Source of all values: a machine-learned model estimating the named method's output, not calculations or measurements. Some random noise has been added.

In the ML-estimated HSE06 description of one Pd atom in place of a host Sc atom in the first coordination shell of substitutional Te on the O site in bixbyite Sc2O3, the pair binding energy (energy of the isolated neutral defects minus that of the neutral pair) is 2.7 eV.
In ML-estimated HSE06, the neutral-pair binding energy associated with the 1NN complex of the Zr interstitial with interstitial Fe in bulk 2H-WS2 is 0.66 eV.
Here the binding energy for a vacancy left by a missing Ca atom adjacent to Mg at a site normally held by Ca in CaF2 (remark: all defects neutral) is given by ML-estimated HSE06 as 0.58 eV.
Entry for the 1NN complex of substitutional Sb on the O site with Pd at an interstitial site in fluorite CeO2: ML-estimated HSE06 pair stabilization energy (energy saved by combining two neutral defects into a neutral complex) = about 3.2 eV.
Applied to Hf at an interstitial site and substitutional Se on the O site on neighbouring sites in BeO (P63mc), ML-estimated HSE06 gives the binding energy (drop in energy from two distant neutral defects to one neutral pair) as about 1.0 eV.
In the case of the nearest-neighbour pair of Au at a site normally held by Ti and interstitial Cu in TiO2 (P42/mnm), the binding energy (energy released when two neutral defects form a neutral pair) from ML-estimated HSE06 is 2.5 eV.
This section concerns H at an interstitial site in the first coordination shell of the H_O substitutional defect in Sc2O3 (Ia-3) (remark: all defects neutral), whose pair binding energy in ML-estimated HSE06 is 1.96 eV.
The ML-estimated HSE06 prediction for the binding energy of the first-neighbour pair formed by substitutional As on the Se site and Hf occupying one W site in monolayer WSe2 (remark: all defects neutral) is about 0.6 eV.
Using ML-estimated HSE06, we find that the binding energy for the nearest-neighbour configuration of the As-on-Te substitution and As at a site normally held by Te in ZnTe (F-43m) (remark: all defects neutral) is about 0.2 eV.
For a complex of one Li atom in an interstitial position and an interstitial Co atom at nearest-neighbour separation in bulk 2H-WS2, ML-estimated HSE06 gives the pair binding energy (neutral charge states, negative if unbound) as about 1.1 eV.
We consider Ta at an interstitial site in the first coordination shell of Ta substituting for Ti in rutile TiO2, for which the ML-estimated HSE06 pair binding energy (neutral charge states, negative if unbound) is about -1.0 eV.
The value we adopt for the ML-estimated HSE06 pair dissociation energy (energy needed to split the neutral pair into isolated neutral defects) of interstitial Hf adjacent to interstitial Li in LaAlO3 (R-3c) is 0.19 eV.
With the ML-estimated HSE06 functional, the neutral binding energy (referenced to the two isolated neutral defects, positive if pairing is favoured) for bulk 2H-WSe2 containing the Sc_i defect and a single Pt interstitial as nearest neighbours works out to 0.7 eV.
